1. ZnSn2 (Fm-3m, cubic): ML-r2SCAN meta-GGA absorption cross section per unit volume of a small sphere in water from 400 to 700 nm 7.72 μm²/μm³
2. BaBiAsF (P4/nmm): ML-r2SCAN meta-GGA absorption cross section per unit volume of a small sphere in water from 400 to 700 nm 17.2 μm²/μm³
3. Sr2Au4GaIn3 (P-4m2, tetragonal): ML-r2SCAN meta-GGA absorption cross section per unit volume of a small sphere in water from 400 to 700 nm 25.7 μm²/μm³
4. Nb2Co3Rh3 (Pmmm, orthorhombic): ML-r2SCAN meta-GGA absorption cross section per unit volume of a small sphere in water from 400 to 700 nm 6.67 μm²/μm³
5. LaIrZnGe (R3m): ML-r2SCAN meta-GGA absorption cross section per unit volume of a small sphere in water from 400 to 700 nm 19.6 μm²/μm³
6. Hf2NbIn (Cmcm, orthorhombic): ML-r2SCAN meta-GGA absorption cross section per unit volume of a small sphere in water from 400 to 700 nm 12.5 μm²/μm³
7. ZrSi4B4 (P42/nmc): ML-r2SCAN meta-GGA absorption cross section per unit volume of a small sphere in water from 400 to 700 nm 10.1 μm²/μm³
8. Co3Ir5 (P3m1, trigonal): ML-r2SCAN meta-GGA absorption cross section per unit volume of a small sphere in water from 400 to 700 nm 8.86 μm²/μm³